{"formula": "La3AsO6", "sg": "#36", "case": "La_As, growth conditions giving the lowest defect formation energy", "xc": "ML-r2SCAN with HSE06 band edges", "remark": "further charges may be stable", "E_f(q = +1, EF = E_VBM) [eV]": 0.33}
{"formula": "ScZr4Nb", "sg": "P21/m", "xc": "ML-r2SCAN", "spin-orbit-corrected formation energy per atom [eV atom⁻¹]": 0.08}
{"formula": "Ba2MnAlSe5", "sg": "P-4m2", "xc": "ML-r2SCAN", "vibrational free energy at 50 K [meV/atom]": 24.2}
{"formula": "Ta2NbRuB8", "sg": "#47", "xc": "ML-r2SCAN", "C13 [GPa]": 178}